{"compound": "GaAs(001) contacted by YSi", "method": "ML-r2SCAN", "interface energy [J/m²]": -0.58}